A fitted model's guesses for materials that may not exist:

Within ML-r²SCAN, La3Y4In4Rh4 (space group R-3m) is found to have a mean sound speed of 2.1 km s⁻¹.

Within ML-r²SCAN, La8In3Ga (space group Cmc2_1) is found to have a mean sound speed of 1.7 km s⁻¹.

Within ML-r²SCAN, Al7Fe10Ir7 (space group Pmc2_1) is found to have a mean sound speed of 3.1 km s⁻¹.

Within ML-r²SCAN, Mn2Ni3Ge2 (space group P-4m2) is found to have a mean sound speed of 2.7 km s⁻¹.

Within ML-r2SCAN+rVV10, WNbCTe2 (space group P3m1) is found to have a mean sound speed of 2.4 km s⁻¹.

InW5 (space group Cmm2) was studied in ML-r²SCAN, where its mean sound speed equals 2.8 km s⁻¹.

Ni7O12 (space group Im-3) was studied in ML-r2SCAN+U, where its mean sound speed equals 4.3 km s⁻¹.

Ba3Sc2Cd2Rh4 (space group Cmcm) was studied in ML-r²SCAN, where its mean sound speed equals 1.8 km s⁻¹.

Ca2ZrPd4As4 (space group Pm) was studied in ML-r²SCAN, where its mean sound speed equals 2.5 km s⁻¹.

Within ML-r2SCAN+U, Ni2GaGeO6 (space group R3) is found to have a mean sound speed of 4.3 km s⁻¹.

Within ML-r²SCAN, ZrV4Ta5 (space group P4/mmm) is found to have a mean sound speed of 2.4 km s⁻¹.

Co4Mo2In (space group C2/m) was studied in ML-r²SCAN, where its mean sound speed equals 3.1 km s⁻¹.

Within ML-r2SCAN+U, Rb3V2Ni2F15 (space group Pna2_1) is found to have a mean sound speed of 2.5 km s⁻¹.

Within ML-r²SCAN, Ca3Ge9Bi2Pd3Pt (space group Pbcm) is found to have a mean sound speed of 2.4 km s⁻¹.

Within ML-r²SCAN, CsSc3Ir2Sn (space group I4/mmm) is found to have a mean sound speed of 2.0 km s⁻¹.

V2PtS6 (space group C2/m) was studied in ML-r2SCAN+rVV10, where its mean sound speed equals 2.5 km s⁻¹.